Estimated by a model fitted to DFT

Calculations on a Be_Hf-La_Hf pair in monoclinic HfO2 (P2_1/c, #14) with estimated HSE06 hybrid DFT (remark: shallow levels aren't counted) yield an ε(-1/0) − E_v of 1.05 eV. With estimated HSE06 hybrid DFT, we obtain for an Ag_Si-Pd_C pair in 4H-SiC (remark: shallow levels aren't counted) an ε(-3/-2) − E_v of 2.83 eV. With ML-HSE06 hybrid DFT, we obtain for a Sb_Al-V_O pair in α-Al2O3 (R-3c, #167) a pair binding energy for neutral defects (isolated defects minus complex) of 2 eV.